Predictions of a model fitted to DFT (not first-principles results):

Calculations on the (1 0 1) surface plane of La2CuIn8 (P4/mmm, #123) with ML-DFT (r2SCAN) yield a surface energy γ of 0.8 J m-2.
With ML-DFT (r2SCAN), we obtain for the (1 0 0) surface plane of TaNbSe3 (P2_1/m, #11) a surface energy γ of 0.2 J m-2.
With ML-r2SCAN+rVV10, we obtain for the (11-20) surface plane of YGa3Al2 (P-3m1, #164) a surface energy γ of 1.0 J m-2.
Calculations on the (1 0 1) surface plane of kesterite Ag2ZnGeSe4 with ML-r2SCAN+rVV10 yield a surface energy γ of 0.5 J m-2.
With ML-DFT (r2SCAN), we obtain for the (1 0 0) surface plane of Ca2ZnSn2 (C2/m, #12) a surface energy γ of 0.7 J m-2.
With ML-DFT (r2SCAN), we obtain for the (10-1) surface of Sr2AcSbO6 (P21/c) a surface energy γ of 1.0 J m-2.
Calculations on the (100) surface of Ba2TiIrO6 (Fm-3m) with ML-DFT (r2SCAN) yield a surface energy γ of 1.2 J m-2.
Calculations on the (1 2 3) surface plane of GaSi5 (Imm2, #44) with ML-DFT (r2SCAN) yield a surface energy γ of 1.2 J m-2.